Calculated results with some random noise added

## monoclinic HfO2 [P21/c], Sc on Hf's site
approximate HSE06 results
transition level ε(0/-1) measured from the VBM: -0.21 eV

## 4H-SiC [P63mc, no. 186], Si-on-C antisite defect neighboring the C self-interstitial
approximate HSE06 results
remark: Si_C–C_i(+4) has rearranged away from the named sites; Si_C–C_i(+4) may not be converged
pairing energy (isolated defects minus complex) for (Si_C-C_i) (q = +4) formed from Si_C (q = +1) + C_i (q = +2) + h⁺: 5.7 eV